Surrogate-model predictions

| formula | space group | case | method | remark | result |
|---|---|---|---|---|---|
| anatase TiO2 | I41/amd | B on Ti's site next to W on Ti's site | estimated DFT-HSE06 | shallow levels aren't counted | transition level ε(2+/+) measured down from the CBM 2.93 eV |
| wurtzite gallium mononitride | #186 | Lu_Ga–N_i center | surrogate DFT-HSE06 | - | E_bind ((Lu_Ga–N_i)⁰ formed from Lu_Ga⁰ + N_i⁰, isolated defects minus complex) 0.4 eV |
| HfO2 | Pca21 | B on Hf's site next to Sr on Hf's site | ML-DFT-HSE06 | - | E_bind ((B_Hf–Sr_Hf)⁰ formed from B_Hf⁰ + Sr_Hf⁰, isolated defects minus complex) 1.86 eV |
| cuprite red copper oxide | - | Ga_Cu–Ge_Cu center | ML-DFT-HSE06 | shallow levels aren't counted | transition level ε(2+/+) measured down from the CBM 1.33 eV |
| α-Al2O3 | R-3c | Sc on Al's site next to Te on O's site | estimated DFT-HSE06 | - | E_bind ((Sc_Al–Te_O)⁰ formed from Sc_Al⁰ + Te_O⁰, isolated defects minus complex) 0.39 eV |
| wurtzite aluminium nitride | - | As_N–Li_Al center | ML-estimated DFT-HSE06 | - | E_bind ((As_N–Li_Al)³⁺ formed from As_N²⁺ + Li_Al⁺, isolated defects minus complex) 5.17 eV |
| rutile tin(IV) oxide | #136 | Ge–vacancy pair moving on the Sn sublattice, charge state -4 | ML-DFT-r2SCAN | - | migration barrier 2.35 eV |
| monoclinic gallium sesquioxide | - | Mo_Ga–O_Ga center | ML-DFT-HSE06 | - | E_bind (neutral pair from neutral constituents, isolated defects minus complex) 1.66 eV |
| SiO2 | P3221 | As migration by the vacancy mechanism, α-quartz, on O's site, paired with a vacancy of O, charge -1 | ML-DFT-r2SCAN | - | migration barrier 4.58 eV |
| Si2N2O | Cmc21 | Be on Si's site next to a vacancy of Si | ML-estimated DFT-HSE06 | - | E_bind ((Be_Si–V_Si)⁶⁻ formed from Be_Si²⁻ + V_Si⁴⁻, isolated defects minus complex) -2.87 eV |
| YF3 | Pnma | Ta migration by the interstitial mechanism, orthorhombic, charge +2 | ML-DFT-r2SCAN | - | migration barrier 1.64 eV |
| zinc-blende AlAs | F-43m | Sc on Al's site next to a vacancy of Al | ML-DFT-HSE06 | - | E_bind (neutral pair from neutral constituents, isolated defects minus complex) 0.17 eV |
| ordered Hf0.5Zr0.5O2 | #7 | W_Hf–K_i center, ordered alloy | surrogate DFT-HSE06 | shallow levels aren't counted | transition level ε(0/2-) measured from the VBM 4.71 eV |
| bulk 2H-moly disulfide | #194 | Ru hopping between interstitial positions, charge state +2 | ML-predicted DFT-r2SCAN | - | migration barrier 1.44 eV |
| zinc-blende carborundum | - | Bi_Si–Mg_C center | ML-predicted DFT-HSE06 | shallow levels aren't counted | transition level ε(+/0) measured down from the CBM 1.22 eV |
| elemental silicon-I | - | V_Si–Cr_i center | ML-predicted DFT-HSE06 | - | E_bind (neutral pair from neutral constituents, isolated defects minus complex) 2.87 eV |